Estimates for ideal, clean interfaces

Compound & Theory & Remark & Work of separation [J/m²] \\
\hline
Pm-3m TiTc(100) on P213 CoSi(111) & estimated r2SCAN+rVV10 & - & 4.8 \\
P63/mmc Cd(10-11) on I-42d CuAlTe2(110) & estimated r2SCAN+rVV10 & this method failed a lab check: work of separation & 0.9 \\
R-3m RbHoSe2(11-20) on P4/nmm SrHCl(001) & estimated r2SCAN+rVV10 & - & 0.4 \\
Li$_{3}$TaO$_{4}$(001) on top of Ba$_{2}$PdF$_{6}$(100) & estimated r2SCAN+rVV10 & - & 1.1 \\
Hf(0001) coating on ζ-Fe2N-structured W$_{2}$C(101) & estimated r2SCAN+rVV10 & this method has passed no lab check, and failed one on pairs that react & 4.8 \\
NbAs(103) on top of Ta$_{5}$B$_{6}$(010) & estimated r2SCAN+rVV10 & - & 2.9 \\
Al(111) coating on valentinite-structured Sb$_{2}$O$_{3}$(100) & estimated r2SCAN+rVV10 & this method failed a lab check: a work of adhesion's change between two substrates & 0.3 \\
ZrTe$_{2}$(0001) on top of ZrTe$_{5}$(010) & estimated r2SCAN+rVV10 & - & 0.2 \\
Nb$_{5}$N$_{6}$(10$\bar{1}$2) on top of Fe$_{2}$B(101) & estimated r2SCAN+rVV10 & - & 3.3 \\
YIr$_{2}$(110) on top of AlNbO$_{4}$(110) & estimated r2SCAN+rVV10 & this method failed a lab check: work of separation & 1.8 \\
HfB$_{12}$(110) on top of InAs(110) & estimated r2SCAN+rVV10 & this method failed a lab check: work of separation & 1.9 \\
tetragonal BaTiO$_{3}$(100) on top of CdF$_{2}$(110) & estimated r2SCAN+rVV10 & - & 1.4 \\
Na(110) coating on wurtzite-structured GaN(10$\bar{1}$0) & estimated r2SCAN+rVV10 & this method failed its lab check & 1.1 \\
P63/mcm Zr5Si3(0001) on Cmcm NiB(111) & estimated r2SCAN+rVV10 & - & 3.4 \\
Pd$_{3}$Sn(111) on top of NdCd(111) & estimated r2SCAN+rVV10 & - & 3 \\
Pa(110) on top of TiRe(100) & estimated r2SCAN+rVV10 & - & 5.8 \\
Pm-3m YMg(100) on P63/mmc Ti3AlC2(0001) & estimated r2SCAN+rVV10 & - & 2.6 \\
CuSe$_{2}$(001) on top of Ti$_{3}$O(10$\bar{1}$0) & estimated r2SCAN+rVV10 & - & 4 \\
Ta$_{2}$Ni(110) on top of Ge$_{2}$ON$_{2}$(110) & estimated r2SCAN+rVV10 & this method failed a lab check: work of separation & 3.8 \\
MnAs(10$\bar{1}$0) on top of SrS(100) & estimated r2SCAN+rVV10 & this method failed a lab check: work of separation & 0.4 \\
Pm-3m Cu3Au(110) on Fm-3m HfC(100) & estimated r2SCAN+rVV10 & - & 2.4 \\
InGaN$_{2}$(010) [wurtzite (10-10)] on top of SrNb$_{2}$O$_{6}$(101) & estimated r2SCAN+rVV10 & - & 1.6 \\
CaSe(100) on top of MgO(100) & estimated r2SCAN+rVV10 & - & 0.4 \\
V$_{3}$Si(100) on top of HoHg(100) & estimated r2SCAN+rVV10 & - & 3.1 \\